crystal	functional	remark	work of separation [J/m²]
BL CrCuP₂Se₆	ML-r2SCAN+rVV10	this method failed a lab check	0.27
BL TaFe₂Te₂	ML-r2SCAN+rVV10	this method failed a lab check	0.37